the Ag (111)–single-layer antimonene interface was studied in ML-r²SCAN+rVV10 with HSE06 band edges (remark: this method failed a lab check), where its electron barrier equals 0.59 eV.
The (0001) surface of NaCe2Ga2Ge2P2 (space group P-3m1) was studied in ML-r²SCAN+rVV10, where its work function equals 2.08 eV.
ScIn3 on 4H-SiC(000-1) was studied in ML-r²SCAN with HSE06 band edges (remark: this method failed a lab check), where its electron barrier equals 1.68 eV.
amorphous Mo68Si24La8 oxide was studied in ML-r²SCAN with HSE06's shift (remark: a learned potential made the glass; this method failed a lab check), where its predicted Tauc gap equals 4.11 eV.